# Properties predicted by machine learning (not calculations)

Hf₂Sb₃Te (space group Cm) / ML-r²SCAN+rVV10 / shear modulus: 52 GPa
Sc₆GeAs₂S₃ (space group C2/m) / ML-PBEsol with spin–orbit coupling / room-temperature resistivity: 20 μΩ-cm
Y₂SnTe₇ (space group Cmmm) / ML-HSE / estimated electronic band gap: 0.0 eV
InP(110) covered by LiNbO₂(0001) / ML-r²SCAN+rVV10 (remark: this method failed a lab check) / interfacial work of separation: 0.6 J/m2
non-crystalline tantalum indium germanium oxide (In/(Ta+In+Ge) = 0.27, Ge/(Ta+In+Ge) = 0.15) / ML-r²SCAN+rVV10 (remark: a learned potential made the glass) / density (d): 7.1 g cm⁻³
non-crystalline S-Se-Al-Ga (36 at.% Se, 14 at.% Al and 5 at.% Ga, balance S) / ML-HSE (remark: a learned potential made the glass) / estimated band gap excluding tail states: 2.1 eV
Pmn21 Cu2MgSiS4(110) on P63mc AlN(11-20), fit 2 / ML-r²SCAN+rVV10 (remark: this method failed a lab check) / interfacial work of separation: 0.8 J/m2
CuPt2AuTe6 (space group Cmmm) / ML-r²SCAN+U / shear modulus: 26 GPa
Lu6MgIrO12 (space group R-3) / ML-HSE / formation energy: -3.1 eV per atom
interface of AlAs₁₋ₓPₓ (x = 0.5625) with InₓAl₁₋ₓAs (x = 0.5) on InP(110) / ML-HSE06 with spin–orbit coupling (remark: this method failed a lab check) / conduction band step from AlAs₀.₄₃₇₅P₀.₅₆₂₅ to In₀.₅Al₀.₅As: 0.1 eV
non-crystalline zinc silicon germanium tellurium oxide (Si/(Zn+Si+Ge+Te) = 0.31, Ge/(Zn+Si+Ge+Te) = 0.26, Te/(Zn+Si+Ge+Te) = 0.06) / ML-r²SCAN+rVV10 (remark: a learned potential made the glass) / density (d): 4.0 g cm⁻³
Ga2AlAsS3 (space group P2221) / ML-r²SCAN / bulk modulus B: 50 GPa